{"formula": "amorphous Al₀.₄₆Si₀.₄₂Y₀.₁₂O₁.₂N₀.₃₄", "xc": "an ML model of a learned potential", "ρ_mass [g cm⁻³]": 3.1}
{"formula": "P6₃mc ZnS (10-10) [4H polytype]/Cmc2₁ Rb₂S₃ (010) junction", "xc": "ML-r2SCAN+rVV10 with HSE06 band edges", "VBM of ZnS relative to Rb₂S₃ [eV]": -0.9}